Estimates for ideal, clean interfaces

When a film of FePt(100) (P4/mmm) on Ge(100) (Fd-3m) is calculated with estimated r2SCAN+rVV10 (remark: this method failed a lab check: work of separation), the work of separation is 2.65 J/m².

When a Ce(001) coating on β-gallia-structured Ga<sub>2</sub>O<sub>3</sub>(100) is calculated with estimated r2SCAN+rVV10 (remark: this method failed a lab check: a work of adhesion's change between two substrates), the work of separation is 1.56 J/m².

When R-3m Sr2NBr(10-11) on P-3m1 Sm2O2S(01-11) is calculated with estimated r2SCAN+rVV10, the work of separation is 0.79 J/m².

When a film of Mo<sub>3</sub>Si(100) (Pm-3n) on HoTe(100) (Fm-3m) is calculated with estimated r2SCAN+rVV10, the work of separation is 2.07 J/m².

When a film of Co(10-10) (P6<sub>3</sub>/mmc) on Cr<sub>2</sub>AlC(0001) (P6<sub>3</sub>/mmc) is calculated with estimated r2SCAN+rVV10, the work of separation is 5.07 J/m².